Approximate values: calculated results with some random noise added.

The migration barrier Em in the [0 0 1] direction that approximate HSE assigns to V_Hf-mediated Sn_Hf diffusion in hafnium oxide (P2_1/c, monoclinic, charge state -4) is 3.21 eV.
With approximate r²SCAN, the Em (3D) for Ru_i migration in gallium phosphide (charge state 0, unpaired electrons: 2) is 1.07 eV.
Property: migration barrier Em in the [0 0 1] direction; system: V_Ge-mediated Ta_Ge diffusion in germanium dioxide (P4_2/mnm, rutile, charge state -3); approximate r²SCAN value: about 4.19 eV.
Checked the approximate HSE Em (3D) for S_i migration in carbon (Fd-3m, diamond-cubic, charge state 0) and got about 4.02 eV.
Q: What is the approximate r²SCAN Em (3D) for Sb_i migration in strontium titanate (I4/mcm, tetragonal, charge state +3) (remark: At the highest saddle the closed shell isn't the lowest electronic state)? A: 2.50 eV.
We consider Sb_i migration in ordered Si0.5Ge0.5 (F-43m, ordered zinc-blende, charge state -1), for which the approximate r²SCAN (1 -1 -1) in-plane migration barrier is about 0.74 eV.
For Sb_i migration in tungsten diselenide (P6_3/mmc, bulk 2H, charge state 0, unpaired electrons: 1) (remark: r2SCAN's barrier changed by -0.13 eV from the smaller supercell to the larger, so it may not be converged in the cell's size), the (0 0 1) in-plane migration barrier at the approximate HSE level of theory is about 0.07 eV.
For F_i migration in zinc sulfide (F-43m, zinc-blende, charge state -1), approximate r²SCAN gives the Em (3D) as 1.42 eV.
